Estimates for ideal, clean interfaces

formula	theory	remark	work of separation [J/m²]
orthorhombic Sb$_2$S$_3$(100)/palmierite-type Ba$_3$V$_2$O$_8$(01$\bar{1}$2) interface	ML-r2SCAN+rVV10	-	0.46
orthorhombic W$_2$C(101)/orthorhombic CaSO$_4$(001) interface	ML-r2SCAN+rVV10	this method failed a lab check: work of separation	0.96
L12 ThRh$_3$(110)/monoclinic Ba$_3$As$_{14}$(010) interface	ML-r2SCAN+rVV10	this method failed a lab check: work of separation	3.02
cubic AlAs(100)/cubic AgBr(100) interface	ML-r2SCAN+rVV10	-	1.08